Machine-learning estimates, not calculations

baddeleyite (ZrO2), defect pair of a vacancy on the O sublattice and Re replacing Zr; estimated DFT-HSE06 (remark: shallow levels aren't counted); (4+/5+) level relative to the valence band maximum: 1.71 eV
polar orthorhombic HfO2, V(Hf)-mediated Be(Hf) diffusion, q = -6; estimated DFT-HSE06; migration barrier: 1.97 eV
4H-SiC, defect pair of S replacing Si and Cu replacing C; surrogate DFT-HSE06; E_bind (energy cost of separating the pair) for Cu(C)[2−] + S(Si)[+] -> (Cu(C)–S(Si))[−]: 3.63 eV
AlN, defect pair of interstitial H and As replacing Al; estimated DFT-HSE06 (remark: shallow levels aren't counted); (−/+) level's depth below the conduction band minimum: 1.71 eV